Estimates, from a fitted model

Columns: ML-estimated energy gap [electron volts]; ML-estimated high-frequency dielectric constant
Be₂GeSe₄ [I-4] is 2.13 6.4
CsAlSe₂ is 3.70 3.81
Bi1.74Sb0.26YO4Cl is 2.33 5.2
LuNi₀.₉₈Pd₀.₀₂Sb is 0.18 16.5
Rb₂HfBr₆ is 3.97 3.14
NbCuAu₂S₄ is 2.05 6.2
Cd₀.₉₅₁Ag₀.₀₁₄₁S₀.₈Se₀.₂ is 2.23 5.5
InBi2Se4I is 1.09 12.4